Machine-learning estimates, not calculations

We ran ML-r2SCAN+rVV10 on P4132 Mo3Al2C (110) grown on Fm-3m Ca (110) and found that its work of separation is 2.5 J/m².
We ran ML-r2SCAN+rVV10 on Ir (001) on Nb2O5 (110) (B-type pentoxide structure) (remark: this method failed a lab check: a work of adhesion's change between two substrates) and found that its work of separation is 1.4 J/m².
We ran ML-r2SCAN+rVV10 on TiN (001) on NiSi (011) (MnP structure) (remark: this method has passed no lab check, and failed one on pairs that react) and found that its work of separation is 1.7 J/m².
When I4/mmm NbPd3(001) on Fm-3m InTe(100) is calculated with ML-r2SCAN+rVV10, the work of separation is 2.1 J/m².
We ran ML-r2SCAN+rVV10 on Fm-3m Pt (100) grown on P-3m1 La2O2S (0001) (remark: this method failed a lab check: work of separation) and found that its work of separation is 1.6 J/m².
We ran ML-r2SCAN+rVV10 on P63/mmc CaIn2P2 (10-12) grown on P212121 ZnO2H2 (010) and found that its work of separation is 1.1 J/m².
We ran ML-r2SCAN+rVV10 on Pm-3m SrHg(100) on P42/mnm CoGa3(100) and found that its work of separation is 2.1 J/m².
We ran ML-r2SCAN+rVV10 on R-3c LaAlO3 (10-14) grown on F-43m AlP (110) and found that its work of separation is 2.5 J/m².
When Fm-3m ErAs (100) grown on Fm-3m BaO (100) is calculated with ML-r2SCAN+rVV10 (remark: this method failed a lab check: work of separation), the work of separation is 1.1 J/m².
When P-6m2 NbN(10-11) on I4/mmm Pt2Si(101) is calculated with ML-r2SCAN+rVV10, the work of separation is 3.4 J/m².
We ran ML-r2SCAN+rVV10 on F-43m CuBr (100) grown on Pm-3m KZnF3 (100) and found that its work of separation is 0.5 J/m².
We ran ML-r2SCAN+rVV10 on Im-3m W (111) grown on Pm-3m ScAl3 (111) and found that its work of separation is 3.7 J/m².